Machine-learning estimates, not calculations

Task: estimate the estimated HSE06 result for interstitial C next to interstitial F in wurtzite GaN [P63mc].
Answer: Eb (isolated defects minus complex) for (C_i–F_i)^•• formed from C_i^•• + F_i^× 1.81 eV

Q: What does surrogate HSE06 give for interstitial Be next to interstitial F in zinc-blende GaAs [F-43m]?
A: The Eb (isolated defects minus complex) for (Be_i–F_i)^• formed from Be_i^•• + F_i′ is 1.09 eV.

Task: estimate the estimated HSE06 result for diffusion of the Si_Zr-Va_Zr complex in zirconia [P4_2/nmc, No. 137] (tetragonal, q=-4).
Answer: migration barrier 3.46 eV

Task: estimate the ML-estimated r2SCAN result for migration of the In interstitial in YAG [Ia-3d, No. 230] (garnet, q=+1).
Answer: migration barrier 0.68 eV

Task: estimate the surrogate HSE06 result for Be on In's site next to Ca on In's site in zinc-blende InP [F-43m].
Answer: Eb (isolated defects minus complex) for neutral defects 0.31 eV

Q: What does surrogate HSE06 give for Te migration by the vacancy mechanism in GeO2 [P3121] (α-quartz, on O's site, paired with a vacancy of O, charge 0)?
A: The migration barrier is 3.86 eV.

Task: estimate the surrogate HSE06 result for the C_Hf-F_O associate in ordered Hf0.5Zr0.5O2 [Pc, No. 7] (ordered arrangement of the alloy atoms).
Answer: Eb (isolated defects minus complex) for (C_Hf–F_O)′′′′′ formed from C_Hf′′′′ + F_O′ 1.88 eV

Q: What does ML-HSE06 give for N on Al's site next to a vacancy of N in wurtzite AlN [P63mc]?
A: The Eb (isolated defects minus complex) for (N_Al–Va_N)′′′ formed from N_Al′′′ + Va_N^× is 4.15 eV.